# Machine-learning estimates for known or invented materials

Task: estimate the ML-r2SCAN result for Pt3Mn3Zr2Y2 (Fmm2).
Answer: Debye temperature 257 K

Q: What does ML-r2SCAN give for GaAgCu (C2/m)?
A: The Debye temperature is 256 K.

Q: What does ML-r2SCAN give for Ni2RhZn (Pmma)?
A: The Debye temperature is 422 K.

Q: What does ML-r2SCAN give for InCuTaHf (F-43m)?
A: The Debye temperature is 248 K.

Q: What does ML-r2SCAN give for BaBiO4B (P21/c)?
A: The Debye temperature is 290 K.

Task: estimate the ML-r2SCAN result for Ti4Ta5Zr (P4/mmm).
Answer: Debye temperature 269 K

Task: estimate the ML-r2SCAN result for In2BeCu2O5 (Fm-3m).
Answer: Debye temperature 394 K

Task: estimate the ML-r2SCAN result for Zn2PtPdBa6 (R3).
Answer: Debye temperature 119 K

Task: estimate the ML-r2SCAN result for Cu6Co3Ga7Al4Sr3 (R-3m).
Answer: Debye temperature 373 K

Task: estimate the ML-r2SCAN result for Hf4GeInC2 (P-6m2).
Answer: Debye temperature 382 K

Task: estimate the ML-r2SCAN result for RhIrNi (P4mm).
Answer: Debye temperature 451 K

Q: What does ML-r2SCAN give for PbCdAg2 (F-43m)?
A: The Debye temperature is 129 K.

Task: estimate the ML-r²SCAN+rVV10 result for As4SeS2 (Pnma).
Answer: Debye temperature 158 K

Task: estimate the ML-r2SCAN result for Al2Cu3Ta (P63/mmc).
Answer: Debye temperature 418 K

Q: What does ML-r2SCAN give for NaMgI3O9 (Fmm2)?
A: The Debye temperature is 305 K.

Q: What does ML-r²SCAN+rVV10 give for Zn4PdLi (Cmcm)?
A: The Debye temperature is 279 K.